Estimated by a model fitted to DFT

compound & symmetry & system & functional & remark & result \\
\hline
monoclinic HfO2 & - & complex of an extra, interstitial Cr atom and a H interstitial & ML-HSE06 & shallow levels aren't counted & transition level above valence band (+5/+4) 0.9 eV \\
4H-SiC & P63mc & 1NN complex of Sn on the Si sublattice with a vacant Si site & ML-estimated HSE06 & shallow levels aren't counted & -2/-3 level relative to the VBM 2.71 eV \\
α-Al2O3 & - & Fe-on-Al substitution with one Ge atom in place of a host Al atom as its nearest neighbour & estimated HSE06 & shallow levels aren't counted & thermodynamic -3/-4 level above the valence band 8.03 eV \\
monoclinic ZrO2 & P21/c & Al-on-Zr substitution and O at an interstitial site on neighbouring sites & ML-predicted HSE06 & shallow levels aren't counted & 0/-1 level relative to the VBM 1.52 eV \\